Properties predicted by machine learning for materials that may not exist:

| crystal | symmetry | case | theory | ionization potential [eV] |
|---|---|---|---|---|
| RhI3 (rhodium triiodide) | #59 | (0 1 1) facet | ML-r²SCAN+rVV10 | 5.82 |
| CsP | #14 | (1 0 0) facet | ML-r²SCAN+rVV10 | 1.48 |
| AgInO2 | #166 | (02-21) facet | ML-r²SCAN | 5.40 |
| Ba3O7Ti2 | #139 | (1 0 0) facet | ML-r²SCAN | 4.09 |